Neural-network predictions for materials that may not exist (not simulated directly).

MnBr2·2H2O (space group C2/m) by ML-r²SCAN+U+rVV10 → CBM effective mass 0.38 m_0
Rb$_{4}$Na$_{9}$Np$_{2}$Sc$_{3}$S$_{17}$ (space group P2/c) by ML-r²SCAN+rVV10 → CBM effective mass 9.0 m_0